Please note that all values here are machine-learned estimates of the indicated method's results, not actual calculations or measurements. Some random noise has been added.

Estimated interfacial segregation energy (energy at the preferred interface site, taking the semiconductor interior as zero) for Al at an interstitial site where Au meets Si(110) (remark: an idealized interface) (ML-r2SCAN): about -3.8 eV.
The solute segregation energy (energy with the dopant at its preferred interface site less that with it in the semiconductor) that ML-r2SCAN assigns to an interstitial vanadium atom placed at the amorphous Ti0.8B0.2O1.63N0.18-on-SiGe(001) interface (remark: an idealized interface; a learned potential made the glass) is -1.9 eV.
Q: What is the ML-r2SCAN bulk-to-interface segregation energy for an extra N atom between lattice sites at the boundary between Si(001) and a film of amorphous SiO1.22N0.52 (remark: an idealized interface; a learned potential made the glass)? A: -0.7 eV.
The ML-r2SCAN value of the energy of segregation (dopant at the optimal interface site minus dopant in the semiconductor) for an interstitial Zn atom placed at the Y2Au-on-Si(001) interface (remark: an idealized interface) is -2.7 eV.
[ML-r2SCAN] The segregation energy per dopant atom for interstitial Zr sitting between the Nb3Pt (relaxed from COD 1538015) film and the Si(001) surface (remark: an idealized interface) is about -2.96 eV.
This section concerns substitutional N at an interface site in the Ni2Si/SiGe(110) stack (remark: an idealized interface), whose segregation energy (dopant energy at the best interface site minus that inside the semiconductor) in ML-r2SCAN is -2.25 eV.
With ML-r2SCAN, the best-site segregation energy (interface minus semiconductor interior) for one Na atom in an interstitial position at the interface that Si(001) forms with amorphous Zr0.9Y0.1O1.95 (remark: an idealized interface; a learned potential made the glass) is about -2.56 eV.
For a system consisting of the PdCu3/Si(111) heterointerface hosting Bi on a host lattice site (remark: an idealized interface), the ML-r2SCAN segregation energy is about -1.29 eV.
In the case of the Mn_i defect at the ZrC/SiGe(001) interface (remark: an idealized interface), the interfacial segregation energy (energy at the preferred interface site, taking the semiconductor interior as zero) from ML-r2SCAN is -2.75 eV.
System: Mo at an interstitial site at the plane of contact between WSi2 (MoSi2 type) and Si(001) (remark: an idealized interface); functional: ML-r2SCAN; interface segregation energy (referenced to the dopant inside the semiconductor, negative if the best interface site attracts it): -2.8 eV.
The entry for Ga on a host lattice site sitting between the amorphous Ga0.7La0.3O1.5 film and the Si(001) surface (remark: an idealized interface; a learned potential made the glass) records the ML-r2SCAN segregation energy (final minus initial energy as the dopant leaves the semiconductor interior for the best interface site) as 0.2 eV.
With the ML-r2SCAN functional, the segregation energy for the Mg-on-Ge substitution sitting between the YRh5 film and the Ge(111) surface (remark: an idealized interface) works out to about -1.9 eV.
In the case of one B atom in an interstitial position sitting between the LaOs2 (relaxed from COD 1537874) film and the Si(111) surface (remark: an idealized interface), the segregation energy (negative when the best interface site is more stable than a site inside the semiconductor) from ML-r2SCAN is -4.1 eV.
We consider an interstitial Sc atom at the junction of La and Ge(110) (remark: an idealized interface), for which the ML-r2SCAN segregation energy is -3.75 eV.
Using ML-r2SCAN, we find that the solute segregation energy (energy with the dopant at its preferred interface site less that with it in the semiconductor) for Pd at an interstitial site at the buried interface of Ni2B-covered Si(111) (remark: an idealized interface) is -1.8 eV.
